# Approximate values from a learned model for known or invented materials

InP–Hf₀.₇Ta₀.₃O₂.₁₅ interface | ML-r²SCAN with hybrid band edges (remark: a learned potential made the glass; this method failed a lab check) | conduction-band edge of the insulator above that of the semiconductor: 2.35 eV
1L MoTe₂–Hf₀.₉P₀.₁O₂.₀₅ interface | ML-r²SCAN with hybrid band edges (remark: a learned potential made the glass; this method failed a lab check) | conduction-band edge of the insulator above that of the semiconductor: 1.77 eV
GaN–Hf₀.₇La₀.₃O₁.₅₉N₀.₁₈ interface | ML-r²SCAN with hybrid band edges (remark: a learned potential made the glass; this method failed a lab check) | conduction-band edge of the insulator above that of the semiconductor: 1.66 eV
amorphous Al0.5Sc0.5O0.91N0.39 on monolayer MoTe2 | ML-r²SCAN with hybrid band edges (remark: a learned potential made the glass; this method failed a lab check) | conduction-band edge of the insulator above that of the semiconductor: 1.84 eV
1L WSe₂–Ca₀.₈Nb₀.₂O₁.₁₁N₀.₁₂ interface | ML-r²SCAN with hybrid band edges (remark: a learned potential made the glass; this method failed a lab check) | conduction-band edge of the insulator above that of the semiconductor: 2.43 eV
InAlAs₂–InBO₃ interface | ML-r²SCAN with hybrid band edges (remark: a learned potential made the glass; this method failed a lab check) | conduction-band edge of the insulator above that of the semiconductor: -0.03 eV
Ge–Si₀.₈Be₀.₂O₁.₆₃S₀.₁₈ interface | ML-r²SCAN with hybrid band edges (remark: a learned potential made the glass; this method failed a lab check) | conduction-band edge of the insulator above that of the semiconductor: 4.33 eV
amorphous Ga0.7Ti0.3O1.65 on InP | ML-r²SCAN with hybrid band edges (remark: a learned potential made the glass; this method failed a lab check) | conduction-band edge of the insulator above that of the semiconductor: 1.51 eV
SiGe₃–Mg₀.₃Be₀.₇O interface | ML-r²SCAN with hybrid band edges (remark: a learned potential made the glass; this method failed a lab check) | conduction-band edge of the insulator above that of the semiconductor: 3.14 eV
amorphous Al0.5Si0.5O1.5N0.17 on GaN | ML-r²SCAN with hybrid band edges (remark: a learned potential made the glass; this method failed a lab check) | conduction-band edge of the insulator above that of the semiconductor: 3.38 eV
1L MoS₂–Ta₀.₈Zr₀.₂O₂.₄ interface | ML-r²SCAN with hybrid band edges (remark: a learned potential made the glass; this method failed a lab check) | conduction-band edge of the insulator above that of the semiconductor: 1.21 eV
4H-SiC–Lu₀.₆Sc₀.₄O₁.₅ interface | ML-r²SCAN with hybrid band edges (remark: a learned potential made the glass; this method failed a lab check) | conduction-band edge of the insulator above that of the semiconductor: 0.29 eV